* monoclinic Ba$_{2}$P$_{2}$Ag$_{3}$ [C2/m, no. 12]: ML-r2SCAN resistivity times mean free path 50.3 ×10⁻¹⁶ Ω m²
* monoclinic La$_{3}$CoGe$_{3}$ [C2/m, no. 12]: ML-r2SCAN resistivity times mean free path 67 ×10⁻¹⁶ Ω m²
* cubic AuBiSb [P2$_{1}$3, no. 198]: ML-r2SCAN resistivity times mean free path 17.1 ×10⁻¹⁶ Ω m²
* tetragonal ZrCuBi$_{2}$ [P4/nmm, no. 129]: ML-r2SCAN+rVV10 resistivity times mean free path 17.6 ×10⁻¹⁶ Ω m²